Estimates, from a fitted model

For each compound: ML-estimated highest phonon frequency ω_max [cm⁻¹]; ML-estimated formation enthalpy [eV/atom]; ML-estimated θ_D [K]; ML-estimated polycrystalline bulk modulus [gigapascals]
Ni5Ba6S15 399 -1.30 266 44.7
AlMnTmNd3O4 505 -2.57 333 110
Sc3CAsBr9I 699 -1.34 142 15.8
TbS3H3 2365 -0.99 288 37.7
CuCsF3 518 -2.37 228 30.2
LaPFe 334 -1.06 321 92
Co11Si19 371 -0.36 576 182
AgSrN 529 -0.40 272 69